Estimates, from a fitted model

RT ML-estimated refractive index of NaBe2F5: 1.30